Machine-learning estimates, not calculations

{"formula": "GaN", "case": "Be_i-As_Ga", "xc": "ML-estimated hybrid DFT (HSE06)", "binding energy (> 0 is attractive) for As_Ga (q = 0) + Be_i (q = +2) + e⁻ -> (As_Ga-Be_i) (q = +1) [eV]": 1.14}
{"formula": "4H-SiC", "sg": "P6_3mc", "case": "pair made of a vanadium-for-Si substitution and a Mn-for-Si substitution", "xc": "estimated hybrid DFT (HSE06)", "binding energy (> 0 is attractive) for Mn_Si (q = 0) + vanadium_Si (q = 0) -> (Mn_Si-vanadium_Si) (q = 0) [eV]": 0.63}